Calculated results with some random noise added

When W on the Ru site paired with a Ru vacancy in hcp Ru is calculated with approximate r2SCAN, the long-range migration barrier (in all three dimensions) is 1.95 eV. We ran approximate r2SCAN on O(i), q = -2 in orthorhombic YF3 and found that its hopping barrier for long-range diffusion (within the (1 0 0) plane) is 1.05 eV. We ran approximate HSE06 on diffusing Au interstitials carrying total charge +1 in litharge-type SnO and found that its migration barrier (within the (0 0 1) plane) is 0.19 eV. We ran approximate r2SCAN on mobile interstitial B in the -1 charge state in GaAs [F-43m] (zinc-blende) and found that its migration barrier (in all three dimensions) is 1.07 eV. We ran approximate HSE06 on the interstitial Cl atom, q = +1 in Si2N2O [Cmc21] (orthorhombic) and found that its migration barrier (along [0 0 1]) is 0.35 eV. We ran approximate r2SCAN on interstitial chromium diffusion in BAs [F-43m] (zinc-blende, charge +1, unpaired electrons: 5) and found that its migration barrier (in all three dimensions) is 2.19 eV. We ran approximate r2SCAN on diffusing Sb interstitials carrying total charge -1 in GaN (wurtzite) (remark: In r2SCAN a form with the displaced host atom further from the guest, or the host further rearranged, lies up to 0.3 eV below the lowest compact form) and found that its hopping barrier for long-range diffusion (within the (0 0 1) plane) is 1.78 eV. We ran approximate HSE06 on vacancy-mediated C_O (V_O partner) in charge state 0 in rutile SnO2 (unpaired electrons: 2) (remark: At the lowest form or the saddle a carrier is only weakly bound, and spreads over much of the supercell) and found that its activation energy for migration (along [0 0 1]) is 2.4 eV. We ran approximate r2SCAN on Mn_Ta–V_Ta pair in TaN (WC-type) and found that its long-range migration barrier (within the (0 0 1) plane) is 3.18 eV. We ran approximate HSE06 on interstitially diffusing Zn carrying total charge +2 in β-Ga2O3 and found that its long-range migration barrier (along [0 1 0]) is 0.53 eV. When Ga on La moving with a neighbouring V_La carrying total charge -3 in La2O3 [P-3m1] (hexagonal) is calculated with approximate r2SCAN, the long-range migration barrier (within the (0 0 1) plane) is 1.47 eV. We ran approximate r2SCAN on Ta on the Hf site paired with a Hf vacancy carrying total charge -3 in HfO2 (monoclinic) and found that its hopping barrier for long-range diffusion (along [0 0 1]) is 3.23 eV.